Machine-learning estimates, not calculations

Formula  Method  Remark  W_sep [J/m²]
P-6m2 WC(10-10) on Pm-3m NbIr3(110)  ML-r²SCAN+rVV10  -  5.36
Cu₃Au(111)/FeB-structured hafnium monosilicide (111) interface  ML-r²SCAN+rVV10  this method has passed no lab check, and failed one on pairs that react  2.82
trigonal CaCd₂Sb₂(0001)/cubic gallium phosphide (100) junction  ML-r²SCAN+rVV10  -  1.01